Estimates for ideal, clean interfaces

estimated r²SCAN+rVV10 gives the MgMoN$_2$(0001)/RbO(011) interface a work of separation of 0.75 J/m².

estimated r²SCAN+rVV10 predicts that Pnma Ni2Si(001) on C2/c SnNb2O6(100) (remark: this method failed a lab check: work of separation) has a work of separation of 1.22 J/m².

estimated r²SCAN+rVV10 gives Fm-3m Co2MnSi(111) on P63/mmc Ru(0001) a work of separation of 4.57 J/m².

estimated r²SCAN+rVV10 predicts that P4/nmm LaOF(101) on F-43m AlAs(111)A has a work of separation of 1.6 J/m².

estimated r²SCAN+rVV10 predicts that R-3m PtCoO2(01-12) on Pm-3m YMg(111) has a work of separation of 2.99 J/m².

estimated r²SCAN+rVV10 gives the Pt(110)/MnTe(10$\bar{1}$0) interface (remark: this method failed a lab check: work of separation) a work of separation of 2.44 J/m².

estimated r²SCAN+rVV10 predicts that the W$_5$Si$_3$(100)/VTc(100) interface has a work of separation of 3.97 J/m².

estimated r²SCAN+rVV10 gives the NiS(10$\bar{1}$1)/NbGe$_2$(0001) interface a work of separation of 2.06 J/m².

estimated r²SCAN+rVV10 predicts that P21/m TaSe3(10-1) on F-43m BN(110) (remark: this method failed a lab check: work of separation) has a work of separation of 0.29 J/m².

estimated r²SCAN+rVV10 gives Fm-3m Al(110) on Fm-3m CaO(100) (remark: this method failed a lab check: work of separation) a work of separation of 0.86 J/m².

estimated r²SCAN+rVV10 predicts that the PtSn(10$\bar{1}$0)/RbSmO$_2$(0001) interface (remark: this method failed a lab check: work of separation) has a work of separation of 0.5 J/m².

estimated r²SCAN+rVV10 gives Ti(0001) on Mo-terminated SrMoO$_3$(001) (remark: this method has passed no lab check, and failed one on pairs that react) a work of separation of 4.1 J/m².

estimated r²SCAN+rVV10 predicts that Fd-3m YNi2(100) on Pa-3 RuS2(100) (remark: this method failed a lab check: work of separation) has a work of separation of 2.45 J/m².

estimated r²SCAN+rVV10 gives the ThIr$_5$(10$\bar{1}$0)/PdSi(011) interface a work of separation of 3.5 J/m².

estimated r²SCAN+rVV10 gives the V$_2$Se$_9$(110)/hexagonal MoS$_2$(0001) interface a work of separation of 0.17 J/m².

estimated r²SCAN+rVV10 predicts that the Tl(10$\bar{1}$0)/LaRh(010) interface has a work of separation of 1.42 J/m².